Estimates, from a fitted model

# ML-estimated total thermal conductivity [W/(m K)]; ML-estimated highest optical phonon frequency [cm^-1]; ML-estimated modulus of compression [GPa]; ML-estimated formation enthalpy [eV/at.]
BeAl₁.₉₈Cr₀.₀₂O₄: 28.6, 898, 240, -3.4
CdAg₂SnO₄: 3.56, 637, 110, -1.1
NiB₀.₉₈SP₀.₀₂O: 6.9, 1260, 65, -1.1
Zn₀.₆₂Be₀.₃₈Se: 5.9, 511, 74, -0.9
Ba₃.₈₅Ca₀.₁₅As₂.₆: 0.70, 183, 34, -1.2
LaCuCrO: 3.14, 407, 90, -1.3
Rb₃Al₂As₃: 1.56, 403, 23, -0.67
orthorhombic Fe₁.₉₅Mg₀.₀₅SiO₄ (space group Pnma, #62): 2.91, 956, 140, -2.2
Sc4SiTe3 (space group P2/c): 11.1, 335, 64, -1.3
TlFe₃Sb₃: 3.75, 249, 50, -0.04
Ti₀.₉₅Fe₀.₀₅N₁.₁₁O₀.₁: 12.9, 688, 280, -1.7
potassium metagermanate (K₂GeO₃): 2.52, 791, 47, -2.1
V₂Cu₃Bi₆P₆O₃₂: 1.75, 1179, 73, -2.0
ZnPbSe₃: 0.74, 236, 36, -0.47
CuCr1.23Sn0.77S4: 1.34, 382, 79, -0.70
La₂FeS₄: 1.35, 358, 74, -1.9
ZnSnP₁.₉As₀.₁: 5.7, 357, 71, -0.31
hexagonal TiMoP (space group P6̄2m, #189): 14.1, 433, 210, -1.0
AgHg₂Cl₃: 0.326, 259, 22, -0.65
rhombohedral BaGa₂MoO₆ (space group R3, #146): 2.55, 811, 100, -2.4
bismuth arsenide (BiAs): 6.3, 152, 44, -0.04
Cd₀.₈Mg₀.₂Te: 1.95, 255, 40, -0.60
Ta₃AlGaSb₃O₁₅: 1.51, 933, 100, -2.5
In₁.₉Cd₀.₁O₃: 7.7, 664, 170, -1.9
HfS1.91Te0.09: 4.62, 335, 38, -1.7
ZnBr: 3.25, 271, 19, -1.0
triclinic NiAs₂(HO₂)₄ (space group P1̄, #2): 2.79, 2425, 54, -1.3
Ca₁.₀₀₈Mg₀.₉₆₄₃Pb₀.₀₁₉₇Fe₀.₀₀₅Mn₀.₀₀₃C₂O₆: 5.3, 1480, 100, -2.4
Ce₃InBi: 1.09, 152, 48, -0.72
Ba5Al2Sb6: 0.92, 260, 33, -1.0
YbMn₂Bi₂: 2.92, 192, 39, -0.36
Ga₁.₉₂In₀.₀₈S₃: 2.14, 411, 46, -1.0